Approximate values from a learned model for real and hypothetical materials (not simulated directly)

When the Mg_Se defect in orthorhombic MgCaSe₂ (space group Pna2₁) is calculated with ML-HSE06 (remark: further charges may be stable), the transition level ε(0/-) measured from the VBM is 3.52 eV.
We ran ML-r2SCAN with HSE06 band edges on substitutional Er on the Te site in BaGeO6Te (space group P312) (remark: further charges may be stable; 4f levels left out) and found that its transition level ε(0/-) measured from the VBM is 1.84 eV.
We ran ML-r2SCAN+rVV10 with HSE06 band edges on the Ir_O defect in orthorhombic caesium cyanate (space group Pnma) (remark: further charges may be stable) and found that its transition level ε(0/-) measured from the VBM is 3.77 eV.
We ran ML-r2SCAN+rVV10 with HSE06 band edges on the Hᵢ defect in monoclinic Sr₂ZnBiP (space group P2₁/m) (remark: further charges may be stable) and found that its transition level ε(0/-) measured from the VBM is 0.12 eV.
We ran ML-r2SCAN with HSE06 band edges on the Tc_Ta defect in alpha-bismuth orthotantalate (remark: further charges may be stable) and found that its transition level ε(0/-) measured from the VBM is 2.56 eV.
We ran ML-HSE06 on C on Al's site in SrAl4O7 (space group C2/c) (remark: further charges may be stable) and found that its transition level ε(0/-) measured from the VBM is 4.38 eV.
We ran ML-r2SCAN+rVV10 with HSE06 band edges on the As_Se defect in hexagonal tungsten(IV) selenide (space group P6₃/mmc) (remark: further charges may be stable) and found that its transition level ε(0/-) measured from the VBM is 0.08 eV.
We ran ML-HSE06 on the As_Te defect in orthorhombic Ba₂TeSe (space group P2₁2₁2₁) (remark: further charges may be stable) and found that its transition level ε(0/-) measured from the VBM is 1.06 eV.
When the Li_Mg defect in tetragonal AgMg₂GaS₄ (space group I4̄2m) is calculated with ML-r2SCAN with HSE06 band edges (remark: further charges may be stable), the transition level ε(0/-) measured from the VBM is 0.80 eV.
When the Va_Y defect in monoclinic CaY₂S₄ (space group P2/m) is calculated with ML-r2SCAN+rVV10 with HSE06 band edges (remark: further charges may be stable), the transition level ε(0/-) measured from the VBM is 0.83 eV.
We ran ML-r2SCAN with HSE06 band edges on the K_Sr defect in rhombohedral Sr₃InAlO₆ (space group R3̄c) (remark: further charges may be stable) and found that its transition level ε(0/-) measured from the VBM is 1.06 eV.
We ran ML-HSE06 on the Va_Se defect in tetragonal Mg₂GeSe₄ (space group I4̄) (remark: further charges may be stable) and found that its transition level ε(0/-) measured from the VBM is 2.37 eV.
When Zr on Pr's site in Pr2(HPO3)3·H2O (space group P21/c) is calculated with ML-HSE06 (remark: further charges may be stable; 4f levels left out), the transition level ε(0/-) measured from the VBM is 6.63 eV.
When the N_S defect in monoclinic Ag₂In₂SeS₃ (space group C2) is calculated with ML-HSE06 (remark: further charges may be stable), the transition level ε(0/-) measured from the VBM is 0.54 eV.
We ran ML-HSE06 on the Va_H defect in monoclinic C₆H₄Li₂N₂O₅ (space group P2₁/c) (remark: further charges may be stable) and found that its transition level ε(0/-) measured from the VBM is 2.20 eV.
When Ga on Mo's site in Ga2MoO6 (space group P2/c) is calculated with ML-r2SCAN with HSE06 band edges (remark: further charges may be stable), the transition level ε(0/-) measured from the VBM is 1.44 eV.